ML-r²SCAN+rVV10 and r²SCAN gives monoclinic InSbSe3 [#12] an electron polaron effective mass of 0.33 m_0.
ML-HSE06 gives triclinic Sr2Zn7F18 [#2] a double refraction of 0.01.
ML-r²SCAN predicts that orthorhombic Mg3VPt4 [#51] has a maximum sphere-projected spin moment of 1.6 μB.
ML-r²SCAN predicts that amorphous cobalt-iron-tantalum-copper (56 at.% Co, 22 at.% Fe, 11 at.% Ta and 11 at.% Cu) (remark: a learned potential made the glass) has an average coordination number of 13.
ML-r²SCAN+rVV10 with HSE06 band edges predicts that the tetragonal BaAl2Te4(100)/rhombohedral Ba3As2O8(01-12) heterointerface has a band offset CBM(BaAl2Te4) − CBM(Ba3As2O8) of -1.8 eV.
ML-r²SCAN predicts that hexagonal Sc2CuAl3 [#194] (remark: probably metallic, and in good metals electrons carry most of the heat) has a glass limit of κ_lat of 1.4 W/mK.
ML-r²SCAN gives hexagonal CuAs4Sn [#191] an average interband dielectric loss factor ε″ over the 800–2500 nm band of 31.
ML-HSE06 with spin–orbit coupling gives the GeSn (9.375% Sn)/Si interface, (110) orientation, at the in-plane lattice constant of GaAs0.5625Sb0.4375 a predicted energy gap of Si of 0.54 eV.
ML-r²SCAN gives orthorhombic Cd2IrO3 [#71] a Debye temperature TD of 317 K.
ML-r²SCAN+rVV10 shifted to the HSE06 gap predicts that rhombohedral CrGeSe3 [#148] has a predicted E_onset − Eg of 0.34 eV.
ML-DD-r²SCANH with spin-orbit coupling predicts that orthorhombic LiTiO(PO4) (lithium titanyl phosphate) [#62] has a DD-r2SCANH minimum direct gap minus fundamental gap of 0.02 eV.
ML-r²SCAN gives triclinic C39H31NO4S [#1] a magnitude of the hydrostatic piezoelectric coefficient dh of 2.8 pC/N.
ML-r²SCAN gives H10C8NO4 [P1] a vibrational contribution to the free energy at 200 K of 201 meV atom⁻¹.
ML-r²SCAN predicts that monoclinic CsCr5Se8 [#12] has a bandgap pressure coefficient αP of -22 meV/GPa.
ML-r²SCAN predicts that orthorhombic YSc3Zn2 [#26] has a minimum Drude plasma frequency over polarization directions of 1.2 eV.
ML-r²SCAN gives tetragonal Ga2Ir5P2 [#123] a reflectance at a wavelength of 450 nm of 51 %.